Formula, Symmetry, Functional, R(450 nm) [%]
PtLaSr, P3̄m1, ML-r²SCAN+rVV10, 30.5
CuSbAsTe, P4/n, ML-r²SCAN+rVV10, 44.6
Ir₂Rh₄Pd, I4/mmm, ML-r2SCAN meta-GGA, 76.9
In₂RhRu₂Hf, P4/mmm, ML-r2SCAN meta-GGA, 46.3
Sc6CuAg5, Cmmm, ML-r2SCAN meta-GGA, 32.1
Ir₅NiFe₄, C2/m, ML-r2SCAN meta-GGA, 65.6
PtTe₆N₂, P4/mmm, ML-r2SCAN meta-GGA, 60.6
Bi₃Ag₃NiSc, Pmmn, ML-r²SCAN+rVV10, 57.0
LaSmCo2Sn2C, Cm, ML-r2SCAN meta-GGA, 43.3
Sn₄PtRuBa₂, I4̄m2, ML-r2SCAN meta-GGA, 42.2
Pt6AgSb, P4/mmm, ML-r2SCAN meta-GGA, 62.3
SnIn₉Ga₂, P4/mmm, ML-r2SCAN meta-GGA, 90.2